Surrogate-model predictions

| crystal | symmetry | case | theory | migration barrier [eV] |
|---|---|---|---|---|
| Cu2O | Pn-3m | Fe migration by the interstitial mechanism, cuprite, charge +3 | ML-DFT-r2SCAN | 0.58 |
| ordered ferroelectric Hf0.5Zr0.5O2 | #7 | nitrogen interstitial migration, +5 charge state | estimated DFT-r2SCAN | 1.23 |
| fluorite-type NiSi2 | #225 | diffusion of the La_Ni-V_Ni complex | ML-DFT-r2SCAN | 3.17 |
| SiC | F-43m | W migration by the vacancy mechanism, 3C, on Si's site, paired with a vacancy of Si, charge +3 | surrogate DFT-r2SCAN | 5.39 |
| tetragonal ZrO2 | #137 | antimony interstitial migration, +1 charge state | estimated DFT-r2SCAN | 1.25 |
| anatase TiO2 | #141 | gold interstitial migration, +2 charge state | ML-predicted DFT-r2SCAN | 1.33 |
| β-Ga2O3 | #12 | selenium interstitial migration, +6 charge state | ML-estimated DFT-r2SCAN | 2.18 |
| wurtzite AlN | #186 | diffusion of the Sr_Al-V_Al complex, -4 charge state | surrogate DFT-HSE06 | 2.97 |